Learned estimates of DFT results for known or invented materials (not calculations).

Calculations on Cr3As4P2 (P2/m) with ML-r²SCAN (remark: without LO-TO splitting) yield a top zone-centre optical mode of 388 cm⁻¹.
With ML-r²SCAN with HSE06 band edges, we obtain for Rh on Ru's site in Ru11HIO47 (P1) (in the growth that favours it most) (remark: further charges may be stable) a formation energy with the Fermi level at midgap of 1.19 eV.
With ML-r²SCAN+rVV10 with HSE06 band edges, we obtain for the Bi₂OS₂(001) [P4/nmm]/AlGa₃N₄(010) [Cm] [wurtzite (11-20)] heterojunction a VBO (Bi₂OS₂ relative to AlGa₃N₄) of 0.83 eV.
With ML-r²SCAN+rVV10, we obtain for Rb2Pb2Se5 (Cccm) an electron band mass of 0.39 mₑ.
With ML-r²SCAN+U+rVV10, we obtain for KAgCrCl6 (P-1) a predicted energy band gap of 0.43 eV.
With ML-HSE06 + spin-orbit coupling, we obtain for the Ge/AlAs₁₋ₓSbₓ (x = 0.1875) heterojunction on a (001) Ge₀.₉₃₇₅Sn₀.₀₆₂₅ substrate (remark: this method failed a lab check) a VBO (Ge relative to AlAs₀.₈₁₂₅Sb₀.₁₈₇₅) of 0.92 eV.
With ML-r²SCAN, we obtain for hexagonal MoMgN₂ (P6₃/mmc, No. 194) an ε_s of 15.9.
With ML-r²SCAN+rVV10 with HSE06 band edges, we obtain for Al3Sc(111) on HfO2(111) (baddeleyite structure) an n-SBH of 1.39 eV.
Calculations on the β-(AlₓGa₁₋ₓ)₂O₃ (x = 0.125)/β-AlₓIn₁₋ₓGaO₃ (x = 0.5) heterojunction on a (010) β-Ga₂O₃ substrate with an ML model of a dielectric-dependent hybrid + spin-orbit coupling (remark: this method failed a lab check) yield a CBO (β-Al₀.₅In₀.₅GaO₃ relative to β-Al₀.₂₅Ga₁.₇₅O₃) of -0.36 eV.
Calculations on phosphorus on the gallium site in cubic ordered In₀.₂₅Ga₀.₇₅P (P-43m, No. 215) with ML-HSE (remark: further charges may be stable) yield a (+/0) donor level above the valence band of 1.21 eV.
With ML-r²SCAN+rVV10, we obtain for Ta14In2Bi3Te5 (P4/mmm) a formation enthalpy of -0.16 eV per atom.
With ML-HSE06 + spin-orbit coupling, we obtain for the CdSe₁₋ₓTeₓ (x = 0.3125)/AlAs₁₋ₓSbₓ (x = 0.625) heterojunction on a (110) GaP₀.₂₅Sb₀.₇₅ substrate (remark: this method failed a lab check) a VBO (CdSe₀.₆₈₇₅Te₀.₃₁₂₅ relative to AlAs₀.₃₇₅Sb₀.₆₂₅) of -0.48 eV.
With ML-r²SCAN+rVV10, we obtain for bilayer WCu₂Se₄ (remark: this method failed a lab check) an interlayer separation energy of 0.311 J/m2.
Calculations on bilayer VSe2Br2 with ML-r²SCAN+rVV10 (remark: this method failed a lab check) yield an interlayer separation energy of 0.229 J/m2.
Calculations on orthorhombic WSc₅LuN₈ (Immm, No. 71) with ML-r²SCAN yield a m_h* of 0.58 mₑ.
With ML-r²SCAN, we obtain for orthorhombic SnBi₂O₅ (Pnma, No. 62) an electron band mass of 0.59 mₑ.